These calculated values have been blurred a little, so none is exact.

For MoS2 on ZrSe2 (remark: this method failed a lab check: barrier for holes), we find the approximate r²SCAN+rVV10 with HSE06 band edges valence band offset of ZrSe2 with respect to MoS2 to be about 0.07 eV.
The approximate HSE06 (VASP, unrelaxed, k points: 2) ΔSBH for electrons for gallium replacing silicon at site 2 (surrounded by 1 Ge and 3 Si) in atomic layer 3 of sample 4 of an amorphous Ti0.33(Si,Ge)0.67 contact on Si0.5Ge0.5 is 0.61 eV.
Approximate r2SCAN meta-GGA predicts the per-defect segregation energy for a Σ3(111) grain boundary in Mo with O in hole 2 to be -2.5 eV.
The approximate HSE06 hybrid DFT value of the metastable transition level ε(-/2-) measured from the VBM for a defect pair of a B dopant on a Si site and the N vacancy in sinoite (Si2N2O) (remark: B_Si–v_N can rearrange into a lower defect) is about 4.95 eV.
The approximate HSE06 hybrid DFT relative energy when substituting for Ga in the first GaN atomic layer (main interface site = 0) for interfacial Cd occupying Al or Ga lattice sites in the Al0.25Ga0.75N/GaN(0001) heterostructure (2.85×10¹⁴ per cm²) is 0.01 eV.
